Estimated by a model fitted to DFT

Task: estimate the surrogate r²SCAN+rVV10 result for a CoSn2(110)/Sn(101) junction.
Answer: work of separation 1.5 J/m²

Q: What does surrogate r²SCAN+rVV10 give for Pm-3m CoAl(110) on P63/mmc AuSn(10-11)?
A: The work of separation is 2.6 J/m².

Task: estimate the surrogate r²SCAN+rVV10 result for P213 RhSi(100) on P63/mmc Hf3Al3C5(0001).
Answer: work of separation 3 J/m²

Task: estimate the surrogate r²SCAN+rVV10 result for a PdHg(101)/SrZn2P2(0001) junction (remark: this method failed a lab check: work of separation).
Answer: work of separation 1.3 J/m²

Task: estimate the surrogate r²SCAN+rVV10 result for a TaB2(10-11)/Al(110) junction.
Answer: work of separation 2.1 J/m²

Task: estimate the surrogate r²SCAN+rVV10 result for a Ni3Si(111)/MoSe2(0001) junction (remark: this method failed a lab check: work of separation).
Answer: work of separation 1.1 J/m²

Task: estimate the surrogate r²SCAN+rVV10 result for a Cu(100)/KSmS2(0001) junction (remark: this method failed a lab check: work of separation).
Answer: work of separation 0.3 J/m²

Q: What does surrogate r²SCAN+rVV10 give for a Cr3Si(100)/BaF2(111) junction (remark: this method failed a lab check: work of separation)?
A: The work of separation is 0.8 J/m².

Task: estimate the surrogate r²SCAN+rVV10 result for Fd-3m LaRu2(100) on P-421m BaSe3(001) (remark: this method failed a lab check: work of separation).
Answer: work of separation 2.7 J/m²

Q: What does surrogate r²SCAN+rVV10 give for a V3B4(110)/CaAg(010) junction?
A: The work of separation is 2.2 J/m².

Task: estimate the surrogate r²SCAN+rVV10 result for a Ni3P(110)/TaNi3(001) junction.
Answer: work of separation 3.5 J/m²

Task: estimate the surrogate r²SCAN+rVV10 result for a Li(110)/Ba2ZnO3(001) junction (remark: this method failed a lab check: work of separation).
Answer: work of separation 1 J/m²

Task: estimate the surrogate r²SCAN+rVV10 result for a CuAu(110)/Ca(100) junction.
Answer: work of separation 2.3 J/m²

Q: What does surrogate r²SCAN+rVV10 give for Ca(111) on C-ended W2C(110) (ζ-Fe2N structure) (remark: this method has passed no lab check, and failed one on pairs that react)?
A: The work of separation is 2.7 J/m².

Task: estimate the surrogate r²SCAN+rVV10 result for an Ag3Sn(100)/Pt6Si5(001) junction.
Answer: work of separation 2.4 J/m²

Task: estimate the surrogate r²SCAN+rVV10 result for an Au(111)/GdAlO3(100) junction (remark: this method failed a lab check: work of separation).
Answer: work of separation 1 J/m²

Task: estimate the surrogate r²SCAN+rVV10 result for a VIr3(100)/Nb3Te4(10-10) junction.
Answer: work of separation 2.6 J/m²

Q: What does surrogate r²SCAN+rVV10 give for an AgInSe2(101)/ZnCl2(010) junction?
A: The work of separation is 0.5 J/m².

Task: estimate the surrogate r²SCAN+rVV10 result for a NbSi2(0001)/Nb3Au(111) junction.
Answer: work of separation 3.7 J/m²

Q: What does surrogate r²SCAN+rVV10 give for a NbGe2(10-10)/CaO(100) junction (remark: this method failed a lab check: work of separation)?
A: The work of separation is 1.3 J/m².

Q: What does surrogate r²SCAN+rVV10 give for a NbAs2(10-1)/Nb2B3(111) junction?
A: The work of separation is 2.2 J/m².

Task: estimate the surrogate r²SCAN+rVV10 result for a Mo5Si3(100)/TiSe(10-10) junction.
Answer: work of separation 2.4 J/m²

Q: What does surrogate r²SCAN+rVV10 give for a LaRu2(111)/hexagonal Co(0001) junction?
A: The work of separation is 3 J/m².

Q: What does surrogate r²SCAN+rVV10 give for the interface between Li(110) and Sc2Si2O7(110) (remark: this method failed a lab check: a work of adhesion's change between two substrates)?
A: The work of separation is 1.1 J/m².